Estimates from a network trained on simulations for materials that may not exist (not simulated directly):

Task: estimate the ML-r2SCAN result for an YTc/a-Al2O3 stack (remark: a learned potential made the glass; this method failed a lab check).
Answer: effective work function 3.36 eV

Q: What does ML-r2SCAN give for a PtY/a-Al2O3 stack (remark: a learned potential made the glass; this method failed a lab check)?
A: The effective work function is 3.52 eV.

Q: What does ML-r2SCAN give for an Al3Ca/a-ZrO2 stack, with 4.5 O/nm² at the interface (remark: a learned potential made the glass; this method failed a lab check)?
A: The effective work function is 3.55 eV.

Q: What does ML-r2SCAN give for a Ta3Ni/a-HfSiO4 stack (remark: a learned potential made the glass; this method failed a lab check)?
A: The effective work function is 4.18 eV.

Task: estimate the ML-r2SCAN result for a crystalline Al3Ta/a-HfO2 stack (remark: a learned potential made the glass; this method failed a lab check).
Answer: effective work function 3.63 eV

Task: estimate the ML-r2SCAN result for a Rh3Mn/a-ZrO2 stack (remark: a learned potential made the glass; this method failed a lab check).
Answer: effective work function 4.60 eV

Task: estimate the ML-r2SCAN result for a Zr3Sc/a-SiO2 stack (remark: a learned potential made the glass; this method failed a lab check).
Answer: effective work function 3.52 eV

Q: What does ML-r2SCAN give for a largely disordered Au3Ca/a-Al2O3 stack (remark: a learned potential made the glass; this method failed a lab check)?
A: The effective work function is 3.98 eV.